Approximate values from a learned model (not calculations).

ML-r²SCAN+U gives calcium chromium niobium oxide (Ca2CrNbO6) (P21/c) (temperature: 300 K) an isotopically pure lattice thermal conductivity of 7.2 W/(m K).

ML-r2SCAN predicts that SrEuGe2N4 (I-4) (at 300 K) has an isotopically pure lattice thermal conductivity of 3.7 W/(m K).

ML-r2SCAN gives zinc hafnium nitride (Zn4HfN4) (Cmcm) (temperature: 300 K) an isotopically pure lattice thermal conductivity of 4.4 W/(m K).

ML-r²SCAN+rVV10 predicts that MgAl2Se4 (R-3m) has a mean lattice thermal conductivity with one isotope of each element at 300 K by the Boltzmann equation in r2SCAN of 11.2 W/(m K).